formula, symmetry, system, functional, remark, acceptor ionization energy (0/-) [eV]
CuMgSnVO6, P-1, vanadium-site vacancy (v(V)), ML-HSE06, further charges may be stable, 0.73
TlCrTeO6, P-31c, thallium-on-chromium antisite (Tl(Cr)), ML-DD-RSH-CAM, further charges may be stable, 2.52
MgSiAs2, I-42d, substitutional oxygen on the arsenic site (O(As)), ML-HSE06, further charges may be stable, 1.07
K2UO4, I4/mmm, substitutional niobium on the uranium site (Nb(U)), ML-HSE06, further charges may be stable, 1.57
CuScS2, P3m1, substitutional oxygen on the sulfur site (O(S)), ML-r2SCAN with HSE06 band edges, further charges may be stable, 2.13
Ca6Bi2AsP, P2_1/c, substitutional iridium on the calcium site (Ir(Ca)), ML-HSE06, further charges may be stable, 0.94
BaGeTeO6, P-6c2, Al on Ge's site, ML-r2SCAN with HSE06 band edges, further charges may be stable, 1.83
HfSe2, P21/c, Se vacancy, ML-DD-RSH-CAM, further charges may be stable, 1.66
KTlBiF6, P1, substitutional silicon on the potassium site (Si(K)), ML-HSE06, further charges may be stable, 3.05
YNbS4, C2/c, interstitial Nb, ML-HSE06, further charges may be stable, 1.83
Tl2MgSnS4, I-42m, magnesium-on-sulfur antisite (Mg(S)), ML-HSE06, further charges may be stable, 1.39
CaSn3Te4, R-3m, Sn vacancy, ML-DD-RSH-CAM, further charges may be stable, 0.00
ZrAuIn, F-43m, Zr vacancy, ML-r2SCAN with HSE06 band edges, further charges may be stable, 0.31
Hg2GeSiAs4, I-4, arsenic-site vacancy (V(As)), ML-r2SCAN with HSE06 band edges, further charges may be stable, 0.09
CaYIn3O7, P21/m, Mg on Y's site, ML-DD-RSH-CAM, further charges may be stable, 1.78
ZnSnAsP, I212121, Al on Sn's site, ML-HSE06, further charges may be stable, 0.02